Values estimated by a neural network for materials that may not exist (not first-principles results)

Q: What does ML-r2SCAN give for the PdBi4(100) surface (No. 229)?
A: The work function φ is 4.07 eV.

Task: estimate the ML-r2SCAN+rVV10 result for the (30-34) surface of AgTa2S4 (P63/mmc).
Answer: work function φ 5.03 eV

Task: estimate the ML-PBEsol result for the Hf3Sn(211) surface (No. 221).
Answer: work function φ 3.89 eV

Q: What does ML-r2SCAN give for the CoRh3Ir4(11-2) surface (No. 12)?
A: The work function φ is 5.27 eV.

Q: What does ML-r2SCAN give for the Ba3AgZn(001) surface (No. 12)?
A: The work function φ is 2.40 eV.

Task: estimate the ML-r2SCAN result for the Ta2CoRu(210) surface (No. 225).
Answer: work function φ 4.13 eV

Task: estimate the ML-r2SCAN result for the Ti7Sn4(107) surface (No. 71).
Answer: work function φ 4.22 eV

Q: What does ML-r2SCAN give for the HfTa7(10-1) surface (No. 12)?
A: The work function φ is 3.90 eV.